Estimates, from a fitted model

Columns: ML-estimated elastic stiffness constant C44 [GPa]; ML-estimated enthalpy of formation from the elements [eV/atom]
MoC = 246 -0.19
Tm2Zr2O7 = 92 -3.84
CdFe2O20Te4Zr2 = 66 -1.82
ordered K0.5Rb0.5Br = 4.41 -2.03
Ba5Mn3 = 4.60 0.07
AlBa = 17.3 -0.25
Co0.56Pd0.44 = 102 -0.03
Ru0.8V0.2O2 = 89 -1.36
Zn0.92Ni0.08O = 43.9 -1.75
FAu4 = 19.5 -0.22
La2Te7Ti2 = 20.7 -1.23
Br3Sc = 6.5 -1.99
Mn3.1Sn0.9 = 47.3 -0.05
cubic Mn2.43Fe0.47Sr0.03Ca0.09Al1.98Si3O12 (Ia-3d, #230) = 96 -2.93
Ti0.9V0.1 = 47.4 -0.01
Cl12Ga2Zn3 = 7.4 -1.43